Formula, Theory, Remark, "Φ_m,eff [eV]"
crystalline Hf3MoC4 on amorphous HfO2 with 4.5 O/nm² between them, ML-r²SCAN, a learned potential made the glass; this method failed a lab check, 3.74
"a-HfO2 with a Ru3Cr overlayer, with 4.5 O/nm² at the interface", ML-r²SCAN, a learned potential made the glass; this method failed a lab check, 4.69
a-Al2O3 with a Tl3Ti overlayer, ML-r²SCAN, a learned potential made the glass; this method failed a lab check, 3.77
"a-HfO2 with a Be3Sn overlayer, with 2 O/nm² at the interface", ML-r²SCAN, a learned potential made the glass; this method failed a lab check, 3.56
crystalline TaZrN2 on amorphous SiO2, ML-r²SCAN, a learned potential made the glass; this method failed a lab check, 4.40
a-ZrO2 with a CoRe overlayer, ML-r²SCAN, a learned potential made the glass; this method failed a lab check, 4.38
a-HfO2 with a Bi3Cd overlayer, ML-r²SCAN, a learned potential made the glass; this method failed a lab check, 4.20
"a-Al2O3 with a MnTi overlayer, with 2 O/nm² at the interface", ML-r²SCAN, a learned potential made the glass; this method failed a lab check, 3.74
"a-HfSiO4 with a crystalline Tc3AlC4 overlayer, with 2 O/nm² at the interface", ML-r²SCAN, a learned potential made the glass; this method failed a lab check, 4.37
a-HfO2 with a MgGe overlayer, ML-r²SCAN, a learned potential made the glass; this method failed a lab check, 3.36
a-SiO2 with a TcSi3 overlayer, ML-r²SCAN, a learned potential made the glass; this method failed a lab check, 4.32
Ni3Ti on amorphous HfSiO4, ML-r²SCAN, a learned potential made the glass; this method failed a lab check, 4.31
a-ZrO2 with a crystalline CuPt overlayer, ML-r²SCAN, a learned potential made the glass; this method failed a lab check, 4.92
a-ZrO2 with a crystalline Ru3Al overlayer, ML-r²SCAN, a learned potential made the glass; this method failed a lab check, 4.34
a-Al2O3 with an Y3Lu overlayer, ML-r²SCAN, a learned potential made the glass; this method failed a lab check, 3.41
a-SiO2 with a Ga3Ir overlayer, ML-r²SCAN, a learned potential made the glass; this method failed a lab check, 4.10
Cd3Hf on amorphous HfO2, ML-r²SCAN, a learned potential made the glass; this method failed a lab check, 3.57
a-Al2O3 with a crystalline SiTc overlayer, ML-r²SCAN, a learned potential made the glass; this method failed a lab check, 4.37
a-HfO2 with a crystalline AlTiC2 overlayer, ML-r²SCAN, a learned potential made the glass; this method failed a lab check, 3.57
Ta3Y on amorphous HfO2 with 2 O/nm² between them, ML-r²SCAN, a learned potential made the glass; this method failed a lab check, 3.45
a-ZrO2 with a largely disordered zirconium overlayer, ML-r²SCAN, a learned potential made the glass; this method failed a lab check, 3.60
Zr3Co on amorphous HfO2, ML-r²SCAN, a learned potential made the glass; this method failed a lab check, 3.49
a-ZrO2 with a crystalline Ag3Ta overlayer, ML-r²SCAN, a learned potential made the glass; this method failed a lab check, 3.85
largely disordered AlPd on amorphous Al2O3, ML-r²SCAN, a learned potential made the glass; this method failed a lab check, 4.13